Formula & Method & Rigid work of separation [J/m²] \\
\hline
ML PtTe$_{2}$ on a NbC(100) electrode & ML-r2SCAN+rVV10 & 0.88 \\
ML WSSe (Se side down) on an Y(10$\bar{1}$0) electrode & ML-r2SCAN+rVV10 & 1.39 \\
monolayer α-In2Se3 (octahedral In down) on PdTe2 & ML-r2SCAN+rVV10 & 0.33 \\
ML MoS$_{2}$ on a Pt(111) electrode & ML-r2SCAN+rVV10 & 1.22 \\
ML HfS$_{2}$ on a Ta$_{2}$Se electrode & ML-r2SCAN+rVV10 & 0.38 \\
monolayer SnSe on Pt3Sn(111) & ML-r2SCAN+rVV10 & 1.59 \\
monolayer WSSe (Se side down) on PtTe & ML-r2SCAN+rVV10 & 0.33 \\
monolayer BiOI on PtTe & ML-r2SCAN+rVV10 & 0.25 \\
monolayer MoS2 on Cu(111) & ML-r2SCAN+rVV10 & 1.00 \\
monolayer PtS2 on Al(110) & ML-r2SCAN+rVV10 & 1.01 \\
ML GaS on a WSi$_{2}$(110) electrode & ML-r2SCAN+rVV10 & 0.63 \\
ML Bi$_{2}$Se$_{3}$ on an Os(10$\bar{1}$0) electrode & ML-r2SCAN+rVV10 & 4.18 \\
ML Bi$_{2}$Te$_{3}$ on a Co(10$\bar{1}$0) electrode & ML-r2SCAN+rVV10 & 2.18 \\
ML Sb$_{2}$Te$_{3}$ on a TiC(100) electrode & ML-r2SCAN+rVV10 & 0.48 \\
ML WSSe (S side down) on a RhTe$_{2}$ electrode & ML-r2SCAN+rVV10 & 0.31 \\
ML SnSe$_{2}$ on a VS$_{2}$ electrode & ML-r2SCAN+rVV10 & 0.26 \\
ML MoS$_{2}$ on a Ta(111) electrode & ML-r2SCAN+rVV10 & 2.30 \\
monolayer HfS2 on Rh(111) & ML-r2SCAN+rVV10 & 1.64 \\
ML Sb$_{2}$Te$_{3}$ on a MoSi$_{2}$(110) electrode & ML-r2SCAN+rVV10 & 1.23 \\
ML HfS$_{2}$ on a Ta(100) electrode & ML-r2SCAN+rVV10 & 2.90 \\
monolayer PtTe2 on CuZn(110) & ML-r2SCAN+rVV10 & 0.96 \\
ML PtSe$_{2}$ on an Au(111) electrode & ML-r2SCAN+rVV10 & 0.80 \\
ML PtS$_{2}$ on a PdTe$_{2}$ electrode & ML-r2SCAN+rVV10 & 0.27 \\
ML ZrNCl on a TaN(100) electrode & ML-r2SCAN+rVV10 & 1.36 \\
ML WSSe (S side down) on a TaN(110) electrode & ML-r2SCAN+rVV10 & 1.47 \\
ML MoS$_{2}$ on a PdTe$_{2}$ electrode & ML-r2SCAN+rVV10 & 0.28 \\
monolayer GaSe on Au(111) & ML-r2SCAN+rVV10 & 0.50 \\
ML ZrS$_{3}$ on a VS$_{2}$ electrode & ML-r2SCAN+rVV10 & 0.29 \\
monolayer ZrS3 on graphite & ML-r2SCAN+rVV10 & 0.32 \\
ML PdS$_{2}$ on a ZrC(100) electrode & ML-r2SCAN+rVV10 & 0.81 \\
ML BiOI on a Sn(101) electrode & ML-r2SCAN+rVV10 & 0.27 \\
ML TiS$_{3}$ on a TiS$_{2}$ electrode & ML-r2SCAN+rVV10 & 0.28 \\